Estimated by a model fitted to DFT

VTc(111) (Pm-3m) on top of MgSiN2(010) (Pna21) by estimated r²SCAN+rVV10 (remark: this method failed a lab check: work of separation) -> separation work 3 J/m^2
In(101)/Ta-terminated Ta2AlC(0001) interface by estimated r²SCAN+rVV10 (remark: this method has passed no lab check, and failed one on pairs that react) -> ideal work of separation (W_sep) 3.12 J/m^2
Tc(0001) (P63/mmc) on top of ScTe(10-11) (P63/mmc) by estimated r²SCAN+rVV10 -> separation work 2.98 J/m^2
Ir4Si5(001) (P21/m) on top of Ti3Al(20-21) (P63/mmc) by estimated r²SCAN+rVV10 -> separation work 4 J/m^2